the Al₃Ir–HfO₂ interface, interfacial oxygen 2 nm⁻² was studied in ML-r2SCAN (remark: a learned potential made the glass; this method failed a lab check), where its effective metal work function equals 3.56 eV.